1. W3Ni3SiP2 [P-62m, No. 189]: ML-r2SCAN meta-GGA real part of the dielectric constant at a wavelength of 633 nm 6.1